Within ML-r2SCAN and PBEsol+U, ZnSbAsO$_{6}$ (P-31c) is found to have a clamped-ion dielectric permittivity ε(∞) of 4.30.
Ti$_{2}$Ta$_{3}$Ba$_{3}$O$_{16}$ (P1) was studied in ML-HSE06, on the structure from r2SCAN, where its clamped-ion dielectric permittivity ε(∞) equals 4.23.
Hg$_{5}$Cd$_{7}$S$_{12}$ (P4$_{2}$nm) was studied in ML-r2SCANh, where its clamped-ion dielectric permittivity ε(∞) equals 6.07.
BaMgOS (Cmcm) was studied in ML-r2SCAN, where its r2SCAN electronic dielectric constant equals 4.11.
Within ML-r2SCAN, C$_{15}$H$_{16}$O$_{3}$S (Pc) is found to have a r2SCAN electronic dielectric constant of 2.80.
Within ML-HSE06, NiRuF6 (R-3) is found to have a clamped-ion dielectric permittivity ε(∞) of 2.79.
Within ML-r2SCAN, InPbO$_{2}$I (R-3m) is found to have a clamped-ion dielectric permittivity ε(∞) of 5.41.
Li3Zn2SbO6 (C2/m) was studied in ML-HSE06, on the structure from r2SCAN+rVV10, where its optical dielectric constant ε$_{∞}$ calculated with HSE06 equals 3.44.
Ba2Ni(VO4)2 (P21/c) was studied in ML-HSE06, where its clamped-ion dielectric permittivity ε(∞) equals 3.56.
Within ML-r2SCAN, PbAl$_{2}$S$_{3}$ (P-31m) is found to have a clamped-ion dielectric permittivity ε(∞) of 7.29.
Mg$_{2}$(O$_{2}$)F$_{2}$ (C2/m) was studied in ML-HSE06, where its clamped-ion dielectric permittivity ε(∞) equals 2.24.
Within ML-r2SCAN, AgBeAlO$_{3}$ (Fddd) is found to have a r2SCAN electronic dielectric constant of 4.14.
Within ML-r2SCAN+U and HSE06, MgInWF$_{6}$ (P-31c) is found to have a clamped-ion dielectric permittivity ε(∞) of 2.50.
BaSn$_{2}$O$_{5}$ (R-3m) was studied in ML-HSE06, where its clamped-ion dielectric permittivity ε(∞) equals 3.63.
Ba$_{5}$Li$_{6}$CoTc$_{2}$N$_{9}$ (P6$_{3}$/m) was studied in ML-HSE06, where its clamped-ion dielectric permittivity ε(∞) equals 6.70.
Within ML-HSE06, on the structure from r2SCAN, Mn$_{2}$W$_{2}$O$_{9}$ (Pmmn) is found to have an optical dielectric constant ε$_{∞}$ calculated with HSE06 of 5.06.
Within ML-r2SCAN, LaAgTe$_{2}$ (P-42$_{1}$m) is found to have a r2SCAN electronic dielectric constant of 9.3.
Within ML-HSE06, on the structure from r2SCANh, PtTeO$_{4}$ (Pnna) is found to have an optical dielectric constant ε$_{∞}$ calculated with HSE06 of 5.30.
Within ML-r2SCAN and r2SCAN+rVV10, ordered Hg$_{0.25}$Mg$_{0.75}$S (P-4m2) is found to have a clamped-ion dielectric permittivity ε(∞) of 4.65.
Sc$_{4}$O$_{4}$Te$_{3}$ (Amm2) was studied in ML-r2SCAN, where its r2SCAN electronic dielectric constant equals 13.2.
HoErLuYO$_{6}$ (Ibca) was studied in ML-HSE06, where its clamped-ion dielectric permittivity ε(∞) equals 3.58.
Cd2BeO3 (P63/mcm) was studied in ML-r2SCAN, where its clamped-ion dielectric permittivity ε(∞) equals 4.50.
Bi3InSe6 (P21/m) was studied in ML-r2SCAN, where its r2SCAN electronic dielectric constant equals 13.2.
Within ML-r2SCAN, Gd$_{2}$Be$_{2}$GeO$_{7}$ (C2/c) is found to have a r2SCAN electronic dielectric constant of 3.68.